Task: estimate the ML-HSE result for a C14H14Zr(22-3) slab (space group Cc) (from the bulk band edges).
Answer: ionization energy 5.5 eV

Task: estimate the ML-r²SCAN result for NaNi6Sc5Sn6 (space group P21/m).
Answer: formation energy -0.6 eV/atom

Task: estimate the ML-r2SCAN+rVV10 result for Cs2Mg2O11Sn2W2 (space group P1) (remark: without LO-TO splitting).
Answer: highest zone-center phonon frequency 919 cm-1

Task: estimate the ML-r2SCAN+rVV10 result for Cs2KBiBr6 (space group C2/c).
Answer: predicted band gap 3.7 eV

Task: estimate the ML-r²SCAN result for the (001) surface of Sr4RhGa (space group C2/c).
Answer: work function 2.6 eV

Q: What does ML-r²SCAN give for S in Cu at 650 K?
A: The free energy of segregation to grain boundaries is -1.0 eV.

Q: What does ML-r2SCAN+rVV10 give for C7H7N5O3 (space group P-1)?
A: The bulk modulus is 17 GPa.

Task: estimate the ML-r²SCAN result for an In6O12W(0001) slab (space group R-3) (from the bulk band edges).
Answer: ionization energy 7.3 eV

Task: estimate the ML-r2SCAN+U result for GeNi3S6 (space group R3).
Answer: bulk modulus 101 GPa

Q: What does ML-r²SCAN give for amorphous SiCN:H (16 at.% Si, 36 at.% C, 5 at.% N and 43 at.% H, mass density 2.228 g cm⁻³) (remark: a learned potential made the glass)?
A: The static dielectric constant is 6.4.

Task: estimate the ML-r2SCAN+rVV10 result for the (001) surface of InB2Sb (space group Pmmn).
Answer: surface energy 0.3 J/m2

Task: estimate the ML-r²SCAN result for RuGe (space group P213) (at 300 K).
Answer: isotopically pure lattice thermal conductivity 10 W/(m K)

Task: estimate the ML-r²SCAN result for La6Dy6Al2V3Rh3 (space group Amm2).
Answer: phonon-limited resistivity at 300 K 247 μΩ cm

Q: What does ML-r2SCAN+rVV10 with HSE06 band edges give for the single-layer α-In2Se3 (tetrahedral In down)/ZrC (100) interface (remark: this method failed a lab check)?
A: The electron barrier is 0.2 eV.

Q: What does ML-r2SCAN, quasi-harmonic to first order give for LiSrBi (space group C2/m)?
A: The mean linear thermal expansion at 300 K by r2SCAN is 20 10⁻⁶/K.

Q: What does ML-r2SCAN with HSE06 band edges give for Al on Sn's site in Cu6Zn3Sn3Se4S8 (space group Cm) (in the growth that favours it most) (remark: further charges may be stable)?
A: The formation energy with Fermi level in mid gap is 0.4 eV.

Task: estimate the ML-HSE06 + spin-orbit coupling result for In0.375Al0.5Ga0.125As/In0.0625Ga0.9375As0.375Sb0.625 on InP(001) (remark: this method failed a lab check).
Answer: electron barrier from the first layer into the second 0.0 eV

Q: What does ML-r²SCAN give for GeInPSr2 (space group P21/m)?
A: The mean electron effective mass is 0.3 m_e.

Task: estimate the ML-r2SCAN+U result for BaTi8O16 (space group P-1).
Answer: hole mass 18 m_e

Q: What does ML-r2SCAN with HSE06 band edges give for Zr2Ag/SiGe (100) (remark: this method failed a lab check)?
A: The electron barrier is 0.5 eV.

Task: estimate the ML-r2SCAN with HSE06 band edges result for a hydrogen interstitial defect in Ba4S19W4Y4 (space group P21) (at the chemical potential limit most favorable to the defect) (remark: further charges may be stable).
Answer: formation energy with Fermi level in mid gap 1.0 eV

Task: estimate the ML-r²SCAN result for Ag3Cu2LiSe9Ti3 (space group Cmcm).
Answer: formation energy -0.8 eV/atom

Q: What does ML-r2SCAN with HSE06 band edges give for Y2C/BAs (001) (remark: this method failed a lab check)?
A: The electron barrier is 1.1 eV.

Task: estimate the ML-HSE result for Sr2MgWO6 (strontium magnesium tungstate) (space group P21/c).
Answer: predicted band gap 4.6 eV